Estimates for ideal, clean interfaces

Compound, Functional, Remark, Result
Ir(100)/Nb4O5(100) interface, surrogate r²SCAN+rVV10, -, separation work 5.09 J m-2
TaMoN(001)/MgB4(100) interface, surrogate r²SCAN+rVV10, this method failed a lab check: work of separation, separation work 1.19 J m-2
TiGa3(112)/KBr(100) interface, surrogate r²SCAN+rVV10, this method failed a lab check: work of separation, separation work 0.31 J m-2
P6422 TaSi2(10-10) on P63/mmc Pt2Si3(0001), surrogate r²SCAN+rVV10, -, separation work 3.21 J m-2
P4/mbm YB4(110) on Fd-3m Si(111), surrogate r²SCAN+rVV10, this method failed a lab check: work of separation, separation work 3.56 J m-2
Ir2Si(001)/orthorhombic BiVO4(001) interface, surrogate r²SCAN+rVV10, this method failed a lab check: work of separation, separation work 1.41 J m-2
TiGa3(001)/LaCu2(10-11) interface, surrogate r²SCAN+rVV10, -, separation work 2.42 J m-2
Ibam Ba2ZnAs2(010) on R-3m SrZrN2(10-14), surrogate r²SCAN+rVV10, -, separation work 0.81 J m-2
rock salt-structured MgO(001)–Sr(111) interface, surrogate r²SCAN+rVV10, this method failed a lab check: a work of adhesion's change between two substrates, ideal work of separation (W_sep) 0.27 J m-2
Y3TaO7(010)/ferroelectric orthorhombic ZrO2(100) interface, surrogate r²SCAN+rVV10, -, separation work 2.13 J m-2
tetragonal MoO2(101)/Pd4Se(110) interface, surrogate r²SCAN+rVV10, -, separation work 2.16 J m-2
YCu5(11-21)/Ta2GaC(0001) interface, surrogate r²SCAN+rVV10, -, separation work 4.04 J m-2